# Machine-learning estimates for real and hypothetical materials

| Formula | Space group | Method | Bulk resistivity at room temperature [uOhm cm] |
|---|---|---|---|
| tetragonal Sc2Pt | I4/mcm | ML-PBEsol+SOC | 123 |
| monoclinic AlGaCo2Ni8B3 | C2/m | ML-r2SCAN | 31.9 |
| orthorhombic ZrSn2 | Cmcm | ML-r2SCAN | 29.0 |
| tetragonal Ta5Mo11 | P4/mmm | ML-r2SCAN | 5.0 |